film of Fe(110) on GaPO4(01−12) (berlinite type) by ML-r²SCAN+rVV10 (remark: this method failed a lab check) => separation work 1.66 J/m2
Sn2LaF6 (space group C2/m) by ML-r²SCAN+U+rVV10 => me* 0.86 m_0
barium aluminum iridium phosphide (BaAlIrP2) (space group I-4m2) by ML-DFT-r2SCAN => predicted energy band gap 0.00 eV
P21/c La2Si2O7(001) on I-42m Cu2ZnGeS4(110) by ML-r²SCAN+rVV10 (remark: this method failed a lab check) => ideal work of separation (W_sep) 0.78 J/m2
C3Ca3Se (space group P1), at 300 K by ML-DFT-r2SCAN => phonon thermal conductivity of the isotopically pure crystal 2.65 W/m-K
Fm-3m ScSe(100) on F-43m CdTe(111)B by ML-r²SCAN+rVV10 (remark: this method failed a lab check) => ideal work of separation (W_sep) 0.70 J/m2
GaSb/Al0.6875Ga0.3125As0.4375Sb0.5625 on Hg0.1875Cd0.8125Se(110) by ML-HSE06 + spin-orbit coupling (remark: this method failed a lab check) => conduction band discontinuity ΔEc (positive if higher in Al0.6875Ga0.3125As0.4375Sb0.5625) 0.15 eV
Al0.125Ga0.875As0.625Sb0.375/In0.6875Ga0.3125As on InP(001) by ML-HSE06 + spin-orbit coupling (remark: this method failed a lab check) => conduction band discontinuity ΔEc (positive if higher in In0.6875Ga0.3125As) -0.58 eV